## Co host with In solute at T = 600 K
ML-r²SCAN results
Gibbs energy of GB segregation: -0.7 eV

## RbSi [P-43n]
ML-HSE results
estimated band-gap energy: 2.1 eV

## amorphous N26H21Cu19Si34 at 2.367 g/cm³
ML-r²SCAN results
remark: a learned potential made the glass
total dielectric constant (electronic + ionic): 10

## Nb(110) coating on MoN-ended MoN(11−20)
ML-r²SCAN+rVV10 results
remark: this method failed a lab check
interface separation energy: 4.5 J/m2

## Mg4ZrN4 [P-1], P_N center
ML-r²SCAN with HSE06 band edges results
remark: further charges may be stable
charge-state transition level (+/0) referenced to the VBM: 0.8 eV

## AgPb(BF4)F2 [P1]
ML-r²SCAN+rVV10 results
estimated band-gap energy: 3.6 eV

## KSrB3O6 [P4mm], at T = 300 K
ML-r²SCAN results
lattice thermal conductivity κ_l in the absence of isotopic disorder: 2.2 W/m-K

## In2Ga3P3S3 [P3m1]
ML-r²SCAN+rVV10 results
bulk modulus B: 51 GPa